Surrogate-model predictions for real and hypothetical materials (not calculations):

Ir (001) on Al2SiO5 (101) (andalusite type)
functional: ML-r2SCAN+rVV10 with HSE06 band edges
n-type barrier height: 3.41 eV

monoclinic Ba15Mn10Sn2Os3O45 [Cc], (031) facet, from the bulk band edges
functional: ML-HSE
ionization potential: 4.63 eV

Hg0.6875Zn0.3125S0.1875Se0.8125/In0.1875Al0.8125As0.125Sb0.875 interface, (001) orientation, at the in-plane lattice constant of GaSb
functional: ML-HSE06 + spin-orbit coupling
remark: this method failed a lab check
barrier height for electrons going from Hg0.6875Zn0.3125S0.1875Se0.8125 to In0.1875Al0.8125As0.125Sb0.875: 1.60 eV

F-43m InP(110) on P-3m1 Tm2O2S(0001)
functional: ML-r2SCAN+rVV10 with HSE06 band edges
remark: 4f levels left out
barrier height for holes going from InP to Tm2O2S: 1.04 eV

interface between largely disordered Co3Al and a-Al2O3, with 2 O/nm² at the interface
functional: ML-r²SCAN
remark: a learned potential made the glass; this method failed a lab check
effective work function: 4.51 eV

trigonal Zr9C4O2 [P-3c1]
functional: ML-r²SCAN
estimated energy band gap: 0.00 eV

CuMgV2O7 [P-1]
functional: ML-r2SCAN+U+rVV10
elastic shear modulus: 42.6 GPa

glassy Sb-S-Se-Ge (34 at.% S, 9 at.% Se and 3 at.% Ge, balance Sb)
functional: ML-r2SCAN+rVV10
remark: a learned potential made the glass
density (d): 4.89 g/cc